Calculated results with some random noise added

approximate HSE06 predicts that a vacancy of O next to a vacancy of O in monoclinic HfO2 (remark: at or just beyond a band edge in HSE06) has a (-3/-4) level measured from the valence band maximum of 5.54 eV.